Surrogate-model predictions for real and hypothetical materials (not first-principles results)

[ML-r2SCAN+rVV10] PtCuNaS₂ (P2₁, no. 4): estimated minimum direct band gap = 0.9 eV
[ML-HSE06] Pb₃As₂Se₆ (Cm, no. 8): estimated minimum direct band gap = 1.1 eV
[ML-HSE06] Na4(BH4)3F (P-42m): estimated minimum direct band gap = 7.7 eV
[ML-HSE06] MnGeO3 (P-3): estimated minimum direct band gap = 3.3 eV
[ML-HSE06] La₈Dy₅Si₃Pt₂NO₂₆ (P6₃/m, no. 176) (remark: 4f levels left out): estimated minimum direct band gap = 3.4 eV
[ML-r²SCAN] RbAcTiO4 (P4/nmm): estimated minimum direct band gap = 2.9 eV
[ML-PBEsol] K3Bi3P6N14 (P4bm): estimated minimum direct band gap = 1.9 eV
[ML-HSE06] RaGaIrO6 (P312): estimated minimum direct band gap = 1.3 eV
[ML-r²SCAN] K₃SnHF₈ (C2/c, no. 15): estimated minimum direct band gap = 6.4 eV
[ML-HSE06] Fr4HgP2 (R-3m): estimated minimum direct band gap = 1.3 eV
[ML-HSE06] C₉H₉NAuO₇BS (P1̄, no. 2): estimated minimum direct band gap = 3.7 eV
[ML-r²SCAN] CuBaF₅ (Imma, no. 74): estimated minimum direct band gap = 1.3 eV
[ML-r2SCAN+rVV10] CdKNCl₂O₁₁ (P3m1, no. 156): estimated minimum direct band gap = 3.5 eV
[ML-r2SCAN+rVV10] NiCs₂Ge (Cmcm, no. 63): estimated minimum direct band gap = 0.6 eV
[ML-HSE06] RaSrTc4O16 (P-3m1): estimated minimum direct band gap = 4.6 eV
[ML-r²SCAN] BaSi2B6 (R3m): estimated minimum direct band gap = 1.4 eV
[ML-r²SCAN] BaGe₄O₈ (R3̄m, no. 166): estimated minimum direct band gap = 3.3 eV
[ML-HSE06] Ba₄SiSe₆ (Cc, no. 9): estimated minimum direct band gap = 3.0 eV
[ML-r2SCAN+rVV10] SrGeSb₄Pb₃Se₆S₅ (P3̄m1, no. 164): estimated minimum direct band gap = 0.5 eV
[ML-HSE06] IrMgBa₂O₆ (P6₃mc, no. 186): estimated minimum direct band gap = 1.9 eV
[ML-r2SCAN+U] Mn₂FeCuO₄ (C2, no. 5): estimated minimum direct band gap = 0.9 eV
[ML-GW (G0W0 from r2SCAN)] CaHgSi₂O₆ (R3̄, no. 148): estimated minimum direct band gap = 5.1 eV
[ML-r²SCAN] Ag₂VCs₃Se₄O₁₉ (P1̄, no. 2): estimated minimum direct band gap = 0.9 eV
[ML-r2SCAN+U] Ag₂MnC₂O₆ (R3̄, no. 148): estimated minimum direct band gap = 1.9 eV
[ML-r²SCAN] Mo₂EuCsO₈ (C2/c, no. 15): estimated minimum direct band gap = 0.6 eV
[ML-r2SCAN+rVV10] In₂SnSe₂S₂ (F4̄3m, no. 216): estimated minimum direct band gap = 1.0 eV
[ML-r2SCAN+rVV10] As2Te2BrCl (P3m1): estimated minimum direct band gap = 1.2 eV
[ML-r2SCAN+rVV10] Rb2Sr3Ac2Sn6Te13 (I41/a): estimated minimum direct band gap = 1.2 eV
[ML-r2SCAN+U] Mo₂O₁₃Si₃ (Cc, no. 9): estimated minimum direct band gap = 2.7 eV
[ML-r²SCAN] V₃RaBa₂As₃O₁₈ (P3̄1c, no. 163): estimated minimum direct band gap = 3.4 eV
[ML-r²SCAN] PbLi₂TeO₆ (Pnn2, no. 34): estimated minimum direct band gap = 2.1 eV
[ML-r²SCAN] NbNaK₂F₆ (Fm3̄m, no. 225): estimated minimum direct band gap = 1.0 eV